Machine-learning estimates, not calculations

Task: estimate the ML-HSE06 result for the nearest-neighbour pair of one Cr atom in an interstitial position and one F atom in place of a host O atom in α-quartz SiO2.
Answer: pair binding energy at total charge -1 0.97 eV

Task: estimate the ML-predicted HSE06 result for a complex of Li replacing a Sc atom and Re at a Sc site in bixbyite Sc2O3.
Answer: binding energy with the Fermi level at the conduction band's bottom -0.67 eV

Task: estimate the ML-predicted HSE06 result for the Li_i defect with the C_i defect as its nearest neighbour in diamond cubic Si (Fd-3m).
Answer: pair binding energy at total charge -1 1.3 eV

Task: estimate the surrogate HSE06 result for the F_i-Zr_i pair in monoclinic ZrO2.
Answer: charge-neutral pair binding energy 3.84 eV

Task: estimate the surrogate HSE06 result for an extra, interstitial beryllium atom next to an extra, interstitial chlorine atom in hexagonal GaN.
Answer: binding energy of the pair in charge state +3 -0.51 eV

Q: What does estimated HSE06 give for the nearest-neighbour configuration of a vacant O site and Sn occupying one La site in A-La2O3?
A: The energy gain upon Sn_La(+1) + v_O(+2) → Sn_La–v_O(+3) is 0.29 eV.

Q: What does estimated HSE06 give for a nearest-neighbor pair of a chromium atom at an interstitial site and tungsten substituting for germanium in tetragonal GeO2?
A: The complex binding energy with E_F at mid-gap is -1 eV.

Task: estimate the ML-predicted HSE06 result for a nearest-neighbor pair of antimony on the gallium site and a carbon atom occupying an antimony site in zinc-blende GaSb.
Answer: binding energy of the neutral pair 1.08 eV

Q: What does surrogate HSE06 give for the Al_In substitutional defect and an interstitial Mn atom side by side in bixbyite In2O3?
A: The neutral-state association energy is 0.4 eV.

Q: What does ML-estimated HSE06 give for a nearest-neighbor pair of a Li interstitial and an extra, interstitial Li atom in zinc-blende GaP?
A: The energy lowering upon pairing, Li_i(+1) + Li_i(+1) → Li_i–Li_i(+2) is -0.31 eV.

Q: What does ML-HSE06 give for the 1NN complex of the Fe-on-Al substitution with C on the O sublattice in α-Al2O3?
A: The binding energy (positive if they attract) (C_O(+6) + Fe_Al(0) → C_O–Fe_Al(+6)) is 0.63 eV.

Q: What does estimated HSE06 give for the nearest-neighbour pair of Ge at a site normally held by Si and a single Ta atom replacing C in 4H-SiC?
A: The binding energy (positive if they attract) (Ge_Si(0) + Ta_C(-1) → Ge_Si–Ta_C(-1)) is 0.17 eV.